Values estimated by a neural network for real and hypothetical materials (not simulated directly).

Crystal & Space group & System & Method & Remark & Result \\
\hline
Bi & R-3m & dilute Sn solute & ML-r2SCAN+rVV10 & - & solution energy E$_{sol}$ (elemental solute reference) 0.24 eV \\
Mg2TiIr5B2 & P4/mbm & (301) surface & ML-r²SCAN & - & CO adsorption energy using the regularized-restored SCAN (r²SCAN) functional -2.43 eV \\
AgGa3As2Se2 & P-4m2 & - & ML-HSE & - & estimated energy gap 0.98 eV \\
intermetallic V$_{4}$CrOs & #156 & - & ML-r²SCAN & - & plasma frequency ω$_{p}$ 4.70 eV \\
barium strontium tungsten oxide (Ba$_{3}$Sr$_{3}$W$_{4}$O$_{18}$) & #114 & - & ML-r²SCAN & - & heat of formation -2.91 eV atom⁻¹ \\
Ge1 S3 Sc4 & #58 & - & ML-r²SCAN & - & bulk elastic modulus 96 GPa \\
Al2 Cu3 Ge1 O8 & #4 & - & ML-r²SCAN & - & shear elastic modulus 70 GPa \\
lithium cadmium aluminum sulfide (LiCd$_{2}$AlS$_{4}$) & #31 & Li vacancy (V$_{Li}$) & ML-r2SCAN with HSE06 band edges & further charges may be stable & (0/−1) acceptor level above the valence band 0.80 eV \\